Machine-learning estimates, not calculations

1. 4H-SiC, As incorporated on the Si sublattice neighboring Se incorporated on the Si sublattice (As_Si–Se_Si): estimated hybrid DFT (HSE06) binding energy E_b for As_Si• + Se_Si× + 2 e⁻ -> (As_Si–Se_Si)′ (positive means attraction) 0.33 eV